Approximate values: calculated results with some random noise added.

Q: What is the approximate HSE06 with spin–orbit coupling valence-band offset (In0.875Al0.125As0.9375P0.0625 minus InP) for In0.875Al0.125As0.9375P0.0625/InP on InP(110)? A: about 0.56 eV.
Evaluating the valence-band offset (InAs0.4375P0.5625 minus InAs) for InAs0.4375P0.5625/InAs, pseudomorphic on GaSb(001) with approximate HSE06 with spin–orbit coupling gives about 0.01 eV.
If you need the valence-band offset (K0.5Ag0.5NbO3 minus CaHfO3) for K0.5Ag0.5NbO3/CaHfO3, pseudomorphic on SrTiO3(001), approximate dielectric-dependent hybrid with spin–orbit coupling gives about 0.79 eV.
We report the approximate HSE06 with spin–orbit coupling valence-band offset (In0.375Al0.625As0.5625P0.4375 minus InP) for In0.375Al0.625As0.5625P0.4375/InP, pseudomorphic on InP(001) as 0.12 eV.
Here the valence-band offset (Ge minus ZnSe) for Ge/ZnSe, pseudomorphic on Si0.0625Ge0.9375(110) is given by approximate HSE06 with spin–orbit coupling as 1.6 eV.
Based on approximate dielectric-dependent hybrid with spin–orbit coupling, the valence-band offset (β-Al0.75Ga1.25O3 minus β-Al0.5In0.25Ga1.25O3) for β-Al0.75Ga1.25O3/β-Al0.5In0.25Ga1.25O3, pseudomorphic on β-Ga2O3(001) (remark: this method failed a lab check: barrier for holes) is estimated at 0.00 eV.
We consider Al0.875Ga0.125As0.0625P0.9375/GaP, pseudomorphic on GaP(001), for which the approximate HSE06 with spin–orbit coupling valence-band offset (Al0.875Ga0.125As0.0625P0.9375 minus GaP) is about -0.58 eV.
Approximate HSE06 with spin–orbit coupling valence-band offset (Ge minus Si0.21875Ge0.78125) for Ge/Si0.21875Ge0.78125, pseudomorphic on Ge(110): about 0.2 eV.
For a system consisting of Zn0.1875Cd0.8125S/ZnSe, pseudomorphic on GaAs(001), the approximate HSE06 with spin–orbit coupling valence-band offset (Zn0.1875Cd0.8125S minus ZnSe) is -0.58 eV.
